Calculated results with some random noise added

When a Sc substitutional on Hf (Sc_Hf) in ferroelectric orthorhombic HfO2 is calculated with approximate DFT-HSE06, the (-/0) CTL above the VBM is 0.51 eV.
We ran approximate DFT-HSE06 on the Al–N complex (Al_Zr–N_O) in HfO4Zr in Pc (an ordered alloy) and found that its (-/+) CTL above the VBM is 2.48 eV.